# Neural-network predictions for known or invented materials (not first-principles results)

Q: What does ML-r2SCAN+rVV10 give for the AgMg(110)–K-terminated cubic perovskite-type KMgF3(001) interface (remark: this method failed a lab check)?
A: The ideal work of separation is 0.32 J/m^2.

Task: estimate the ML-r2SCAN+rVV10 result for the Cu(111)–C-terminated antiperovskite-type Ti3AlC(001) interface (remark: this method failed a lab check).
Answer: ideal work of separation 3.12 J/m^2

Task: estimate the ML-r2SCAN+rVV10 result for the Tl(0001)–rutile-type MgF2(101) interface (remark: this method failed a lab check).
Answer: ideal work of separation 0.31 J/m^2

Task: estimate the ML-r2SCAN+rVV10 result for the Cu(001)–TiSi2(111) (C54 type) interface (remark: this method failed a lab check).
Answer: ideal work of separation 2.86 J/m^2

Task: estimate the ML-r2SCAN+rVV10 result for the Au(001)–TiAl-terminated antiperovskite-type Ti3AlN(001) interface (remark: this method failed a lab check).
Answer: ideal work of separation 3.54 J/m^2

Task: estimate the ML-r2SCAN+rVV10 result for the K(110)–Al-terminated aluminium diboride-type AlB2(10−14) interface (remark: this method failed a lab check).
Answer: ideal work of separation 1.04 J/m^2

Task: estimate the ML-r2SCAN+rVV10 result for the Mo(110)–rock salt-type TiC(001) interface (remark: this method failed a lab check).
Answer: ideal work of separation 3.95 J/m^2

Task: estimate the ML-r2SCAN+rVV10 result for the Pb(001)–rhombohedral trifluoride-type AlF3(01−12) interface (remark: this method failed a lab check).
Answer: ideal work of separation 0.25 J/m^2

Task: estimate the ML-r2SCAN+rVV10 result for Co(0001) on TiSi2(001) (C54 structure) (remark: this method failed a lab check).
Answer: ideal work of separation 4.10 J/m^2

Q: What does ML-r2SCAN+rVV10 give for the Co(0001)–TiO2(101) (anatase type) interface (remark: this method failed a lab check)?
A: The ideal work of separation is 1.11 J/m^2.

Q: What does ML-r2SCAN+rVV10 give for Bi(0001) on Li-ended LiAlO2(101) (γ-LiAlO2 structure) (remark: this method failed a lab check)?
A: The ideal work of separation is 0.25 J/m^2.

Q: What does ML-r2SCAN+rVV10 give for the AgMg(110)–O-terminated delafossite-type PdCoO2(0001) interface (remark: this method failed a lab check)?
A: The ideal work of separation is 3.22 J/m^2.

Q: What does ML-r2SCAN+rVV10 give for the Ir(001)–orthorhombic perovskite-type SrSnO3(001) interface (remark: this method failed a lab check)?
A: The ideal work of separation is 2.31 J/m^2.

Q: What does ML-r2SCAN+rVV10 give for the Ni(001)–molybdenum disilicide-type MoSi2(110) interface (remark: this method failed a lab check)?
A: The ideal work of separation is 4.70 J/m^2.

Task: estimate the ML-r2SCAN+rVV10 result for In(101) on KCl(001) (rock salt structure) (remark: this method failed a lab check).
Answer: ideal work of separation 0.25 J/m^2

Q: What does ML-r2SCAN+rVV10 give for TiN(001) on NaTaO3(010) (orthorhombic perovskite structure) (remark: this method failed a lab check)?
A: The ideal work of separation is 0.69 J/m^2.

Q: What does ML-r2SCAN+rVV10 give for the Cr(110)–orthorhombic perovskite-type LaGaO3(010) interface (remark: this method failed a lab check)?
A: The ideal work of separation is 3.06 J/m^2.

Q: What does ML-r2SCAN+rVV10 give for the RuAl(110)–CrB-type TaB(111) interface (remark: this method failed a lab check)?
A: The ideal work of separation is 4.63 J/m^2.

Q: What does ML-r2SCAN+rVV10 give for the Pt(001)–Fe2P-type Pd2Si(10−11) interface (remark: this method failed a lab check)?
A: The ideal work of separation is 3.59 J/m^2.

Q: What does ML-r2SCAN+rVV10 give for the TiN(001)–Pd-terminated delafossite-type PdCoO2(0001) interface (remark: this method failed a lab check)?
A: The ideal work of separation is 3.55 J/m^2.

Q: What does ML-r2SCAN+rVV10 give for Pt(111) on VN(110) (rock salt structure) (remark: this method failed a lab check)?
A: The ideal work of separation is 3.57 J/m^2.

Task: estimate the ML-r2SCAN+rVV10 result for the Pt(111)–anti-rutile-type Ti2N(101) interface (remark: this method failed a lab check).
Answer: ideal work of separation 4.48 J/m^2

Q: What does ML-r2SCAN+rVV10 give for the Hf(0001)–zinc blende-type BP(110) interface (remark: this method failed a lab check)?
A: The ideal work of separation is 3.65 J/m^2.

Task: estimate the ML-r2SCAN+rVV10 result for Bi(0001) on Sr2TiO4(001) (K2NiF4 structure) (remark: this method failed a lab check).
Answer: ideal work of separation 0.35 J/m^2